A machine-learned model estimated all of the following values to approximate the stated functional; they are not calculations or measurements. Some random noise has been added.

With exchange and correlation described by ML-estimated DFT-HSE06, the association energy (neutral pair from neutral constituents, > 0 is attractive) for Cu on Si's site next to O on Si's site in diamond cubic Si (Fd-3m) is 1.8 eV.
If you need the binding energy of the complex (neutral defects, isolated defects minus complex) for an O atom occupying a Si lattice site neighboring vanadium in an interstitial position in zincblende Si0.5Ge0.5 (ordered alloy), ML-estimated DFT-HSE06 gives about 3.2 eV.
Here the binding energy for neutral pair from neutral constituents (isolated defects minus complex) for the sulfur-cobalt pair (S_Si–Co_i) in zinc-blende Si0.5Ge0.5 (long-range-ordered alloy) is given by ML-estimated DFT-HSE06 as about 1.5 eV.
In the ML-estimated DFT-HSE06 description of the Cl-Br pair (Cl_Ge–Br_Ge) in diamond-cubic Ge (Fd-3m), the E_bind (neutral pair from neutral constituents, positive = bound) is 2.05 eV.
For a system consisting of an As_Ge-Hf_Ge pair in zinc-blende Si0.5Ge0.5 (F-43m, No. 216, an ordered alloy), the ML-estimated DFT-HSE06 association energy for neutral pair from neutral constituents (positive = bound) is about 0.8 eV.
With ML-estimated DFT-HSE06, the stepwise interstitial binding energy for diamond-cubic Ge (Fd-3m) containing the Ag_i defect attached to the BeV complex (remark: all defects neutral) is 3.2 eV.
Applied to Hf on Si's site next to Re on Ge's site in zinc-blende SiGe (F-43m, an ordered alloy), ML-estimated DFT-HSE06 gives the complex binding energy (neutral defects, energy cost of separating the pair) as 1.6 eV.
System: a fluorine interstitial defect paired with a beryllium-on-silicon substitution in zinc-blende Si0.5Ge0.5 (alloy in an ordered configuration); functional: ML-estimated DFT-HSE06; binding energy (positive if they attract) (between neutral defects): about 1.8 eV.
Within ML-estimated DFT-HSE06, the pairing energy for neutral defects (> 0 is attractive) for a complex of a Cu atom occupying a Ge lattice site and a Zn atom occupying a Ge lattice site in zinc-blende Si0.5Ge0.5 (ordered alloy) comes to 0.5 eV.
For the defect in Si-I made by adding the Cr interstitial to the vacancy-centred Se3V cluster, we find the ML-estimated DFT-HSE06 interstitial binding energy (relative to the existing neutral cluster and a distant neutral interstitial, positive if bound) to be about 0.7 eV.
Within the ML-estimated DFT-HSE06 approximation, the Eb (neutral pair from neutral constituents, energy cost of separating the pair) for a defect pair of Pt at an interstitial site and H at the Ge position (Pt_i–H_Ge) in zinc-blende Si0.5Ge0.5 (an ordered alloy) takes the value 4.4 eV.
In this work, the pair binding energy (positive means attraction) for neutral pair from neutral constituents for substitutional phosphorus on the germanium site complexed with substitutional tungsten on the germanium site in zinc-blende SiGe (F4̄3m, ordered alloy) at the ML-estimated DFT-HSE06 level is 1.39 eV.
Method: ML-estimated DFT-HSE06; property: neutral-interstitial binding energy; structure: interstitial Nb added to a vacant site bordered by three B in substitutional positions in α-germanium; value: 4.5 eV.
